Surrogate-model predictions

estimated r2SCAN+rVV10 gives Pnma Cr3C2(001) grown on P6/mmm NbB2(0001) a work of separation of 5.42 J/m².
estimated r2SCAN+rVV10 gives I4/mmm TiGa3(101) grown on Pnma Ni2Ge(100) a work of separation of 3.02 J/m².
estimated r2SCAN+rVV10 gives Fd-3m YNi2(110) grown on Fm-3m HgPo(110) a work of separation of 2.68 J/m².
estimated r2SCAN+rVV10 gives P6_3/mmc Tc(0001) grown on P6/mmm VB2(10-11) a work of separation of 4.42 J/m².
estimated r2SCAN+rVV10 predicts that Cmcm HfSi2(001) grown on P4/nmm LaCuOS(101) (remark: this method failed a lab check: work of separation) has a work of separation of 1.38 J/m².
estimated r2SCAN+rVV10 gives C2/m TaSb2(10-1) grown on P2_13 RhSi(100) a work of separation of 1.3 J/m².
estimated r2SCAN+rVV10 predicts that I4/m Ti5Te4(110) grown on P4/nmm WO3(001) (remark: this method failed a lab check: work of separation) has a work of separation of 0.79 J/m².
estimated r2SCAN+rVV10 gives Pm-3m ScRh3(110) grown on Pmn2_1 AgCd2GaS4(100) (remark: this method failed a lab check: work of separation) a work of separation of 2.29 J/m².
estimated r2SCAN+rVV10 gives I4/mcm Fe2B(101) grown on P6_3/mmc Ta2AlC(0001) a work of separation of 5.15 J/m².
estimated r2SCAN+rVV10 gives Cmcm ScGe(111) on P63/m Nb3Te4(10-10) a work of separation of 1.3 J/m².
estimated r2SCAN+rVV10 predicts that P6_3/mmc Zr(0001) grown on I4/mcm Ir3Si(001) has a work of separation of 5.95 J/m².
estimated r2SCAN+rVV10 predicts that I4/mmm Gd2BiO2(101) grown on P6_3/mmc Ti2GaN(0001) has a work of separation of 2.82 J/m².
estimated r2SCAN+rVV10 gives Fm-3m Ca(110) grown on P6/mmm YSi2(10-10) a work of separation of 1.68 J/m².
estimated r2SCAN+rVV10 predicts that P6_3/mmc MnAs(10-10) grown on Pm-3m TaIr3(100) has a work of separation of 3.38 J/m².
estimated r2SCAN+rVV10 predicts that Rh(001) on a Sr-terminated SrHfO3(010) (orthorhombic perovskite type) substrate (remark: this method failed a lab check: a work of adhesion's change between two substrates) has a work of separation of 1.31 J/m².
estimated r2SCAN+rVV10 predicts that I4/mmm Ba2ZnN2(101) grown on F-43m ZnSe(110) has a work of separation of 0.42 J/m².
estimated r2SCAN+rVV10 predicts that P-6m2 NbN(10-11) grown on Imm2 Cu2GeTe3(010) has a work of separation of 2.09 J/m².
estimated r2SCAN+rVV10 predicts that Immm Rb2PtS2(001) grown on P4/nmm BaHBr(001) has a work of separation of 0.22 J/m².
estimated r2SCAN+rVV10 gives I4/mcm Fe2B(001) on I4/mcm Ta2Ni(101) a work of separation of 5 J/m².
estimated r2SCAN+rVV10 predicts that I-42m V3S(110) grown on P-3m1 Co2AlSi2(11-20) has a work of separation of 3.07 J/m².
estimated r2SCAN+rVV10 predicts that Pnma SrCaSi(001) grown on P4/nmm LaOCl(001) has a work of separation of 0.51 J/m².
estimated r2SCAN+rVV10 predicts that Cmcm ScGe(111) grown on P6_3/mmc WSe2(0001) (remark: this method failed a lab check: work of separation) has a work of separation of 0.39 J/m².
estimated r2SCAN+rVV10 predicts that R-3c Ga2O3(0001) grown on F-43m ZnTe(111)A has a work of separation of 0.61 J/m².
estimated r2SCAN+rVV10 gives I4/m Nb5Te4(100) on Fm-3m Al(111) a work of separation of 0.44 J/m².
estimated r2SCAN+rVV10 gives Pnma BaCO3(001) grown on P-3m1 Sm2O2S(0001) a work of separation of 0.36 J/m².
estimated r2SCAN+rVV10 gives Fd-3m NdPt2(100) grown on Fm-3m Al(100) a work of separation of 3.57 J/m².
estimated r2SCAN+rVV10 gives Pa-3 PdSb2(111) on P-3m1 BaMg2As2(0001) (remark: this method failed a lab check: work of separation) a work of separation of 1.81 J/m².
estimated r2SCAN+rVV10 gives P4/mbm Hf3Si2(100) grown on P4/mmm MnPt(110) a work of separation of 3.78 J/m².
estimated r2SCAN+rVV10 gives P2_13 CoSi(100) grown on Pm-3m ZrRh3(100) a work of separation of 4.26 J/m².
estimated r2SCAN+rVV10 gives P6_3/mmc TiSe(10-10) grown on P6/mmm YCu5(10-10) a work of separation of 1.68 J/m².
estimated r2SCAN+rVV10 predicts that Fd-3m LuRh2(111) on P-3m1 CaI2(0001) (remark: this method failed a lab check: work of separation) has a work of separation of 0.5 J/m².
estimated r2SCAN+rVV10 predicts that P6_3/mcm Sc5Ge3(10-10) grown on R-3m MoB2(10-14) has a work of separation of 3.56 J/m².